## LaBiCa6 (Amm2)
ML-r²SCAN results
lowest plasmon: 9.6 eV

## Ga<sub>4</sub>NiPr (Cmcm, orthorhombic)
ML-r²SCAN results
lowest plasmon: 14.3 eV